Task: estimate the ML-r2SCAN+rVV10 result for an orthorhombic Pd3S (110)/PbFCl-type LaSF (001) stack (remark: this method failed a lab check).
Answer: W_sep 1.36 J/m²

Q: What does ML-r2SCAN+rVV10 give for Fm-3m Au(111) on R-3c RhF3(01-12) (remark: this method failed a lab check)?
A: The W_sep is 0.96 J/m².

Task: estimate the ML-r2SCAN+rVV10 result for a cubic CsCl (110)/orthorhombic CaSnO3 (001) stack (remark: this method failed a lab check).
Answer: W_sep 0.59 J/m²

Q: What does ML-r2SCAN+rVV10 give for a hexagonal MoP (10-10)/hexagonal PrBr3 (10-11) stack (remark: this method failed a lab check)?
A: The W_sep is 0.26 J/m².